ML estimates.

When Gd-site Zr (Zr_{Gd}) in Gd2AlP3 [C2/c] is calculated with ML-r2SCAN with HSE06 band edges (remark: further charges may be stable), the transition level above valence band (+1/0) is 0.9 eV.

We ran ML-HSE06 on Te vacancy in Y3InTe6 [Cmc21] (remark: further charges may be stable) and found that its transition level above valence band (+1/0) is 1.1 eV.